Predictions of a model fitted to DFT for real and hypothetical materials (not simulated directly).

| Formula | Symmetry | Case | Theory | Remark | Result |
|---|---|---|---|---|---|
| monoclinic CuP2 (copper diphosphide) | P21/c, no. 14 | (100) facet, from the bulk band edges | ML-DFT (r2SCAN) | - | E_vac − E_VBM 4.14 eV |
| monolayer GeS on Sb(01-12) | - | - | ML-r2SCAN+rVV10 with HSE06 band edges | this method failed a lab check | electron injection barrier 1.14 eV |
| monoclinic GeTe3Zr | C2/m, no. 12 | - | ML-hybrid DFT (HSE06) | - | predicted VBM–CBM gap 0.29 eV |
| orthorhombic AlNOZn | Pna21, no. 33 | neutral O vacancy, O-rich | ML-r2SCAN+U | - | formation enthalpy 6.01 eV |